Machine-learning estimates, not calculations

Q: What does ML-predicted r2SCAN+rVV10 give for Pnma Ir2Si(010) on R-3m Ti5Al2C3(0001)?
A: The work of separation is 5.68 J/m².

Q: What does ML-predicted r2SCAN+rVV10 give for P63/mmc LiO(0001) on R-3m B6As(01-12)?
A: The work of separation is 1.25 J/m².